Output of a DFT surrogate for materials that may not exist (not simulated directly)

Compound; Space group; Theory; Remark; ω_max(Γ) [cm-1]
CsNiCl₃; No. 194; ML-r2SCAN+U+rVV10; without LO-TO splitting; 286